Neither calculated nor measured, every value below is a machine-learned model's estimate of what the named method would find. Some random noise has been added.

Our ML-estimated HSE06 estimate of the binding energy (drop in energy from two distant neutral defects to one neutral pair) for one Na atom in an interstitial position directly beside an extra F atom between lattice sites in silicon is 0.9 eV.
System: a single Cr interstitial directly beside Br occupying one O site in LaAlO3; functional: ML-estimated HSE06; pairing energy (isolated neutral defects minus neutral pair, positive if bound): about -0.5 eV.
ML-estimated HSE06 predicts the pairing energy (isolated neutral defects minus neutral pair, positive if bound) for fluorite CeO2 with a single Ta interstitial sitting right next to an interstitial Zn atom to be 0.5 eV.
If ML-estimated HSE06 is used for the N interstitial with a single Ni atom replacing W as its nearest neighbour in WS2 (P63/mmc), the resulting binding energy (separated minus paired, all defects neutral) is 1.3 eV.
For the binding energy (neutral pair relative to its separate neutral parts, positive if bound) for a vacancy on the Se sublattice in zinc-blende ZnSe after capturing one N atom in an interstitial position, the ML-estimated HSE06 value is 5.1 eV.
Within ML-estimated HSE06, the pair stabilization energy (energy saved by combining two neutral defects into a neutral complex) for one Pt atom in an interstitial position next to one Se atom in place of a host O atom in bixbyite In2O3 comes to about 0.8 eV.
What does ML-estimated HSE06 give for the pairing energy (isolated neutral defects minus neutral pair, positive if bound) of the 1NN complex of a single Si atom replacing S with the Cu_W substitutional defect in monolayer WS2? 1.8 eV.
[ML-estimated HSE06] The pair binding energy (neutral charge states, negative if unbound) for Se occupying one O site as a nearest neighbour of the Al vacancy in α-Al2O3 is 4.3 eV.
We report the ML-estimated HSE06 binding energy for one Cl atom in an interstitial position with the Cr_Si substitutional defect as its nearest neighbour in 3C-SiC (remark: all defects neutral) as about 1.39 eV.
The ML-estimated r2SCAN functional places the interfacial work of separation for a film of Ni(111) on rhombohedral trifluoride-type AlF3(11-20) with S at 1/4 monolayer coverage at the interface (remark: not checked against measurements) at 0.1 J/m2.
For the nearest-neighbour configuration of one Pt atom in place of a host Si atom and a single N atom replacing Ge in SiGe, ordered as zinc blende (the real alloy is random) (remark: all defects neutral), the ML-estimated HSE06 pairwise binding energy is 2.1 eV.
At the ML-estimated r2SCAN level, the segregation energy (energy change on moving the dopant from inside the semiconductor to its most stable interface site) for interstitial Ta at the junction of Pd2Ga and Si(110) (remark: an idealized interface) is -2.52 eV.
The ML-estimated HSE06 prediction for the attachment energy (one extra neutral interstitial joining a neutral cluster, positive if bound) of Mo at an interstitial site trapped by a vacancy whose nearest neighbours include one B in germanium is 4.26 eV.
We consider substitutional Zr and one F atom in an interstitial position on neighbouring sites in silicon, for which the ML-estimated HSE06 pair binding energy (neutral charge states, negative if unbound) is about 1.3 eV.
Going by ML-estimated HSE06, the binding energy for Ru occupying one Ge site next to Hf at a site normally held by Ge in germanium (remark: all defects neutral) should be 1.1 eV.
With exchange and correlation described by ML-estimated HSE06, the defect-pair binding energy (all species neutral, positive for attraction) for one vanadium atom in an interstitial position with the Nb interstitial as its nearest neighbour in bixbyite Y2O3 is 1.8 eV.
